Surrogate-model predictions for real and hypothetical materials:

orthorhombic Ba7(CN2)6(OH)Br (010) in Imm2, No. 44 was studied in ML-r2SCAN+rVV10, where its surface energy equals 0.62 J/m2.
Within ML-r2SCAN, orthorhombic PtTiZn2 in Cmcm, No. 63 is found to have a predicted band gap of 0.00 eV.
PbNiUO6 in P312 was studied in ML-r2SCAN and HSE06, where its static dielectric constant equals 16.8.
Within ML-HSE06, orthorhombic Ga2N3P (010) in Cmc2_1, No. 36 (from the bulk band edges) is found to have an ionization energy of 6.31 eV.
Within ML-PBEsol, TiNbN2 in C2/m is found to have a bulk modulus of 312 GPa.
Within ML-HSE06, Sb on Sn's site in Cu2ZnSnS4 in I-4 (remark: further charges may be stable) is found to have a transition level above valence band (+1/0) of 0.66 eV.
Within ML-r2SCAN+rVV10, Re(0001) on ζ-Fe2N-structured W2C(101) (remark: this method failed a lab check) is found to have a work of separation of 4.80 J/m².
amorphous As70Te30 was studied in an ML model of a learned potential, where its density equals 5.09 g/cm³.
Within ML-r2SCAN+rVV10 with HSE06 band edges, the trigonal CaI2(0001)/monoclinic Nb2O5(100) heterojunction is found to have a valence offset (film less substrate) of 1.87 eV.
Within ML-r2SCAN, the a-Al2O3/crystalline HfW interface, with 2 interfacial O atoms per nm² (remark: a learned potential made the glass) is found to have a unrelaxed work of separation of 3.27 J/m².
Within ML-r2SCAN, monoclinic AgCa2Ga6 (010) in C2/m, No. 12 is found to have a surface energy of 0.84 J/m2.
orthorhombic C6Gd3Ni3Si2Y4 (100) in Amm2, No. 38 was studied in ML-r2SCAN, where its work function equals 2.89 eV.
MnCoAg2GeS5 in P21 was studied in ML-r2SCAN, where its mean electron effective mass equals 3.3 m_e.
The dilute limit of Ba doping in hexagonal Ga in P6_3/mmc, No. 194 was studied in ML-r2SCAN, where its heat of solution from its element equals 1.24 eV.
Zr2SiN4 in Cmmm was studied in ML-r2SCAN, quasi-harmonic to first order, where its mean linear thermal expansion at 300 K by r2SCAN equals 7.2 10⁻⁶/K.
Within ML-r2SCAN+U and HSE06, Ba8NbFe2OsO16 in Cmmm is found to have an electronic permittivity of 4.59.
Within ML-HSE06, cubic Na3S4V in P-43m, No. 215 is found to have a predicted band gap of 2.90 eV.
Within ML-r2SCAN+rVV10, Pnna SnWO4(010) on R-3m As(0001) (remark: this method failed a lab check) is found to have a work of separation of 0.27 J/m².
Within ML-r2SCAN, rhombohedral HfMg4O12W2 in R-3, No. 148 is found to have an electronic permittivity of 4.45.
Within ML-DD-RSH-CAM, the point defect Si_{Al} in orthorhombic ordered Ga0.2Al0.8Sb in Imm2, No. 44 (remark: further charges may be stable) is found to have a transition level above valence band (+1/0) of 1.52 eV.
cubic CoCr4NiS8 in F-43m, No. 216 was studied in ML-r2SCAN and r2SCAN+rVV10, where its electronic permittivity equals 12.2.
Within ML-HSE06, the (10-10) surface of Sr4Ca3CdCl6O5 in P-3 (from the bulk band edges) is found to have an ionization energy of 6.48 eV.
orthorhombic BCr3Te in Cmcm, No. 63 was studied in ML-r2SCAN, where its bulk modulus equals 78 GPa.
Ca6ZnIn10P4S16 in P-1 was studied in ML-r2SCAN, where its shear modulus equals 26.9 GPa.